ZnScInTe3 (space group Cmcm), temperature: 300 K; ML-r2SCAN+rVV10; isotopically pure lattice thermal conductivity: 0.71 W/m-K
RbP5 (space group Pmc21); ML-r2SCAN+rVV10; isotopically pure average lattice thermal conductivity at 300 K (r2SCAN, BTE): 1.02 W/m-K
Mg2Ta3AlSi2N10 (space group P1), temperature: 300; ML-r2SCAN+rVV10; isotopically pure average lattice thermal conductivity at 300 K (r2SCAN, BTE): 17.8 W/m-K
RbNa2AsO4 (space group I-42m), at 300 K; ML-r²SCAN; isotopically pure lattice thermal conductivity: 2.13 W/m-K